These calculated values have been blurred a little, so none is exact

V$_{\mathrm{As}}$-O$_{\mathrm{As}}$ in zincblende GaAs was studied in approximate HSE (remark: the host may rearrange around O_As–v_As(0); O_As–v_As(-2) can rearrange into a lower defect; the host may rearrange around O_As–v_As(-2); O_As–v_As can rearrange into a lower defect), where its transition level below conduction band (0/-2) equals 0.42 eV.

Within approximate HSE, Si$_{\mathrm{In}}$-F$_{\mathrm{O}}$ in bixbyite In$_{2}$O$_{3}$ is found to have a binding energy (positive if they attract) (Fermi level at the conduction band's bottom) of 0.33 eV.

Zn$_{\mathrm{Ga}}$-Mg$_{\mathrm{Ga}}$ in zincblende GaP was studied in approximate HSE, where its binding energy (positive if they attract) (Mg_Ga(-1) + Zn_Ga(-1) + h⁺ → Mg_Ga–Zn_Ga(-1)) equals -0.43 eV.

Within approximate HSE, La on Hf's site next to Sc on Hf's site in HfO2 (Pca21) (remark: the host may rearrange around La_Hf–Sc_Hf(+2); the host may rearrange around La_Hf–Sc_Hf(+1)) is found to have a transition level above valence band (+2/+1) of 0.63 eV.